# Machine-learning estimates for materials that may not exist

compound; space group; theory; static electronic birefringence
GdIrCl₆; C2; ML-r²SCAN+U+rVV10 shifted to the HSE06 gap; 0.06
Ba₆YB₂Sb₃O₁₈; P-4; ML-r²SCAN shifted to the HSE06 gap; 0.011